# Approximate values from a learned model for possibly hypothetical materials (not simulated directly)

Ca6Mn6PRhF2(010) surface (Fmm2) by ML-RPBE → RPBE adsorption energy of N -0.82 eV
BeGaYO4(011) surface (I2_12_12_1) by ML-r²SCAN → IP 5.85 eV
melt-quenched amorphous indium aluminum tantalum oxide (Al/(In+Al+Ta) = 0.22, Ta/(In+Al+Ta) = 0.19) by ML-r2SCAN+rVV10 (remark: a learned potential made the glass) → E-modulus 112 GPa
Co2Ta4O11 (Cmmm) by ML-PBEsol → incompressibility 213 GPa
CaLa4Al6Si2O20 (P-1) by ML-HSE06 → predicted bandgap energy 6.23 eV
Li2TaTlAsS2O11 (P-1) by ML-r²SCAN → incompressibility 33.8 GPa
GaN with an a-Zr0.7Mg0.3O1.7 overlayer by ML-r2SCAN with hybrid band edges (remark: a learned potential made the glass; this method failed a lab check) → conduction-band offset ΔEc (Zr0.7Mg0.3O1.7 relative to GaN) 1.51 eV
SrCrGePdN2 (P2/m) by ML-r²SCAN → incompressibility 101 GPa